Approximate values from a learned model for known or invented materials (not first-principles results).

ML-r2SCAN on a learned potential's paths run on K2UO4 (I4/mmm, no. 139), potassium hopping between interstitial positions, ion charge: 1, path: the easiest finished: activation barrier for hopping = 0.30 eV
ML-r2SCAN with HSE06 band edges run on Y2Mo4O15 (P21/c, no. 14), oxygen-site fluorine (F_{O}), optimal growth conditions for forming the defect (remark: further charges may be stable) finished: defect formation energy at mid-gap = 0.35 eV
ML-r²SCAN run on TaNi2 on top of β-Ga2O3(-201) finished: interfacial energy γ = 0.16 J/m²
ML-r2SCAN+rVV10 run on non-crystalline Ta60H40 (mass density 1.820 g cm⁻³) (remark: a learned potential made the glass) finished: modulus of elasticity = 149 GPa
ML-RPBE run on KTe4S8(10-17) (R-3m, no. 166) finished: surface energy σ = 0.03 J/m²
ML-r2SCAN+rVV10 run on amorphous Al39Si36Hf25 oxide (remark: a learned potential made the glass) finished: formation energy relative to the pure elements = -3.23 eV atom⁻¹
ML-r²SCAN run on Y3SbS6 (Cmc21, no. 36) finished: modulus of rigidity = 25.7 GPa
ML-r2SCAN with HSE06 band edges run on Ga7BN8 (Cm, no. 8), gallium-site silicon (Si_{Ga}), optimal growth conditions for forming the defect (remark: further charges may be stable) finished: defect formation energy at mid-gap = -0.71 eV
ML-r²SCAN run on Ti2AgSi2 (P4/mbm, no. 127) finished: modulus of rigidity = 84 GPa
ML-DD-RSH-CAM run on YCoO3 (P63/mmc), interstitial H (remark: further charges may be stable) finished: ε(+/0) − Ev = 2.36 eV
ML-r²SCAN run on Zr2WN4(311) (Fd-3m, no. 227) finished: WF = 3.58 eV
ML-r2SCAN+rVV10 with HSE06 band edges run on Fm-3m Li2O(111) on F-43m InP(110) finished: barrier height for holes going from Li2O to InP = -0.99 eV
an ML model of a dielectric-dependent hybrid + SOC run on β-Al0.25In0.5Ga1.25O3/β-Al0.75Ga1.25O3, (001) orientation, at the in-plane lattice constant of β-AlGaO3 (remark: this method failed a lab check) finished: barrier height for electrons going from β-Al0.25In0.5Ga1.25O3 to β-Al0.75Ga1.25O3 = 1.00 eV
ML-HSE06 + SOC run on In0.5625Al0.4375As0.875Sb0.125/In0.3125Al0.6875Sb, (110) orientation, at the in-plane lattice constant of In0.25Al0.75As (remark: this method failed a lab check) finished: barrier height for holes going from In0.5625Al0.4375As0.875Sb0.125 to In0.3125Al0.6875Sb = -0.76 eV
ML-r²SCAN run on Te5Au2Zn (I4/mcm, no. 140) finished: plasma energy = 3.10 eV
ML-r2SCAN with HSE06 band edges run on NbFeSb (F-43m, no. 216), antimony-site selenium (Se_{Sb}) (remark: further charges may be stable) finished: ε(+/0) − Ev = 1.21 eV